{"formula": "Al2TiGa", "sg": "Fm-3m, #225", "xc": "ML-DFT (r2SCAN)", "plasma frequency ω_p [eV]": 5.28}
{"formula": "Pt(Cr) alloy at 450 K", "xc": "ML-DFT (r2SCAN)", "Gibbs free energy of grain boundary segregation [eV]": 0.06}